Every entry in this file is a machine-learned estimate of what the listed functional would return, not a calculated or measured result. Some random noise has been added.

According to ML-r²SCAN, the impurity-modified work of separation for LaPO4(010) (monazite type) covered first with a sheet density of 9.3e14 Cl atoms per cm² and then with W(110) (remark: not checked against measurements) equals 0.05 J m-2.
ML-HSE06 puts the pairing energy (neutral defects, > 0 is attractive) for P on O's site next to interstitial Ta in wurtzite ZnO (P63mc) at 2.70 eV.
The segregation energy (best interface site versus semiconductor bulk, negative values favour pile-up) obtained with ML-r²SCAN for one Zn atom in place of a host Si atom in the interfacial region of Pt2Si/SiGe(110) (remark: an idealized interface) is -0.21 eV.
We report the ML-HSE06 interstitial trapping energy (energy before capture minus energy after, neutral charge states throughout) for the complex formed when the N_i defect joins a single BeV defect in diamond-cubic Ge (Fd-3m) as about 3.7 eV.
The entry for an interface between TiN and Si(100) containing C occupying one Si site (remark: an idealized interface) records the ML-r²SCAN segregation energy (minimum dopant energy over interface sites minus its energy within the semiconductor) as -0.7 eV.
At the ML-HSE06 level, the Eb for neutral pair from neutral constituents (positive means attraction) for the bromine–gallium complex (BrSi–GaSi) in zinc blende Si0.5Ge0.5 (ordered arrangement of the alloy atoms) is 1.18 eV.
Modelling a pair made of Ag in an interstitial position and Sc in an interstitial position (Agᵢ–Scᵢ) in zinc-blende Si₀.₅Ge₀.₅ (compositionally ordered alloy) with ML-HSE06, one finds that the association energy (positive if bound) for neutral defects is 1.18 eV.
ML-HSE06 predicts the binding energy Eb for neutral defects (positive means attraction) for a Na atom occupying a Zn lattice site paired with the Ta interstitial in zinc-blende ZnSe to be about 2.6 eV.
ML-r²SCAN predicts the impurity-modified work of separation for an interface holding F at an areal density of 9.3 nm^-2 between W(110) and WSi2(101) (molybdenum disilicide type) (remark: not checked against measurements) to be 0.21 J m-2.
We report the ML-r2SCAN+rVV10 interfacial work of separation (both surfaces relaxed, impurity retained by the one that binds it more strongly) for the interface between Cu(001) and MgF2(110) (rutile type) containing 7.6 Cr atoms per square nanometre (remark: this method failed a lab check: a work of adhesion's change between two substrates) as 0.9 J m-2.
Here the binding energy (positive if they attract) (between neutral defects) for the O_i-Ag_i complex in wurtzite zinc(II) oxide (P63mc) is given by ML-HSE06 as about 1.3 eV.
In ML-r²SCAN, the interfacial segregation energy associated with interstitial Au at the interface between La (fcc) and Ge(111) (remark: an idealized interface) is -4.40 eV.
Method: ML-HSE06; property: binding energy (cost of moving the two defects far apart, all species neutral); structure: Ga substituting for W in the first coordination shell of a single Au adatom in WSe2 monolayer; value: about 1.1 eV.
According to ML-HSE06, the binding energy (positive if they attract) (between neutral defects) for the Ga-W pair (Ga<sub>Si</sub>–W<sub>Ge</sub>) in zinc-blende Si<sub>0.5</sub>Ge<sub>0.5</sub> (atomically ordered alloy) equals -0.2 eV.
If ML-HSE06 is used for Cl on Si's site next to interstitial Cl in diamond cubic Si (Fd-3m), the resulting pair binding energy (isolated defects minus complex) for neutral pair from neutral constituents is 3.21 eV.
As for a P dopant on a S site complexed with a N dopant on a S site (PS–NS) in zinc-blende ZnS, the binding energy (neutral defects, isolated defects minus complex) with ML-HSE06 comes out at about 0.8 eV.
The value we adopt for the ML-r2SCAN+rVV10 impurity-modified work of separation of the TiN(001)/NaCl(001) (rock salt type) boundary decorated with Cl at a coverage of 0.17 ML (remark: this method failed a lab check: a work of adhesion's change between two substrates) is 0.35 J m-2.
ML-r2SCAN+rVV10 predicts the work of separation for the Cu(111)-on-HfO2(111) (baddeleyite structure) interface carrying Si at a coverage of 0.44 ML (remark: this method failed a lab check: a work of adhesion's change between two substrates) to be 0.8 J m-2.
